* La3PO3 [C2/m, No. 12]: ML-r2SCAN widest phonon gap 3 cm-1
* Ca6Ti2S7O3 [Cmc21]: ML-r2SCAN highest polar longitudinal frequency 741 cm-1
* LaRh6Pd4 [P-6m2, No. 187]: ML-r2SCAN states at the Fermi level 1.11 per eV per atom
* Bi4WTe7 [P-3m1]: ML-r2SCAN+rVV10 bulk over shear modulus 1.63
* LiSF5 [Cc, No. 9]: ML-r2SCAN shifted to the HSE06 gap refractive index at 589 nm 1.46
* Si/InxGa1−xP (x = 0.625) heterojunction (substrate: InP(001)): ML-HSE06 + spin-orbit coupling predicted second layer's gap 1.33 eV
* Ti4AgGaPt2 [Cmmm, No. 65]: ML-r2SCAN rms Fermi velocity 4.16 ×10⁵ m/s
* LaNi2Si3 [P6/mmm, No. 191]: ML-r2SCAN absorption of a small sphere in water (700 to 1350 nm) 6.37 μm²/μm³